# Surrogate-model predictions for known or invented materials (not simulated directly)

δ-NbN(100) deposited on MgF2(100) by ML-r2SCAN+rVV10 -> shortest distance across 2.2 Å
GdAlO3(100) deposited on tetragonal PbTiO3(100) by ML-r2SCAN+rVV10 -> shortest distance across 1.9 Å
VH2(110) deposited on SrTl(110), lattice match 3 by ML-r2SCAN+rVV10 -> shortest distance across 2.4 Å
FeP2(010) deposited on Pt2Si(112) by ML-r2SCAN+rVV10 -> shortest distance across 2.3 Å
Pbam Ti9Se2(010) on Cmcm ZrSi2(010) by ML-r2SCAN+rVV10 -> shortest distance across 2.5 Å
V3Sb(110) deposited on SiC2N4(110), lattice match 2 by ML-r2SCAN+rVV10 -> shortest distance across 1.9 Å
hexagonal La(0001) deposited on P(010) by ML-r2SCAN+rVV10 -> shortest distance across 2.9 Å
ScPt3(110) deposited on HgCdTe2(100) [zincblende (110)] by ML-r2SCAN+rVV10 -> shortest distance across 2.6 Å
YGe3(001) deposited on ScAl3(110) by ML-r2SCAN+rVV10 -> shortest distance across 2.5 Å
Cu(111) deposited on cubic ZrO2(110) by ML-r2SCAN+rVV10 -> shortest distance across 2.0 Å
HgI2(001) deposited on ErAs(100) by ML-r2SCAN+rVV10 -> shortest distance across 3.2 Å
tetragonal ZrO2(100) deposited on hexagonal CdS(11-20) by ML-r2SCAN+rVV10 -> shortest distance across 2.2 Å
HfS3(001) deposited on GaP(100) by ML-r2SCAN+rVV10 -> shortest distance across 2.5 Å
tetragonal PbTiO3(100) deposited on CuInTe2(110) by ML-r2SCAN+rVV10 -> shortest distance across 2.1 Å
F-43m VFeSb(110) on I41/amd Mo2N(101) by ML-r2SCAN+rVV10 -> shortest distance across 2.2 Å
PbSe(100) deposited on WSe2(0001), lattice match 2 by ML-r2SCAN+rVV10 -> shortest distance across 3.5 Å
Al(111) deposited on AgCd2GaS4(110) by ML-r2SCAN+rVV10 -> shortest distance across 2.4 Å
Pnma MoO3(100) on Fd-3m C(111) by ML-r2SCAN+rVV10 -> shortest distance across 1.4 Å
R3m InSe(0001) on P63mc ZnO(10-10) by ML-r2SCAN+rVV10 -> shortest distance across 2.8 Å
Ir(100) deposited on BaCO3(100), lattice match 2 by ML-r2SCAN+rVV10 -> shortest distance across 2.1 Å
Fm-3m SrF2(110) on I-42d ZnGeP2(110) by ML-r2SCAN+rVV10 -> shortest distance across 1.9 Å
1T'-MoTe2(001) deposited on MgF2(100) by ML-r2SCAN+rVV10 -> shortest distance across 3.2 Å
Ag2BaGeS4(100) deposited on MgH2(101), lattice match 2 by ML-r2SCAN+rVV10 -> shortest distance across 2.0 Å
Cmcm Zr3AlN(010) on F-43m AlAs(110) by ML-r2SCAN+rVV10 -> shortest distance across 2.7 Å